Estimates, from a fitted model

# ML-estimated highest zone-centre phonon frequency [cm-1]; ML-estimated Young's modulus [GPa]; ML-estimated Debye temperature Θ_D [kelvins]; ML-estimated formation enthalpy [eV/atom]
BaHg3O4 is 631, 45.4, 160, -1.14
LiYbS2 is 312, 84, 300, -2.03
HgS$_{3}$O$_{10}$ (P$\bar{1}$) is 1423, 27.9, 220, -1.18
V$_{0.94}$As$_{0.06}$TeO$_{4}$ is 902, 97, 370, -1.78
Ca$_{3}$Pr$_{2}$In$_{2}$P$_{6}$ is 326, 88, 310, -1.16
PSCl is 561, 19.1, 190, -0.50
H$_{4}$CuPb$_{2}$N$_{4}$Br$_{2}$ (P4mm) is 3143, 30.4, 190, -0.10
Na$_{3}$CoO$_{3}$S is 833, 51, 350, -1.60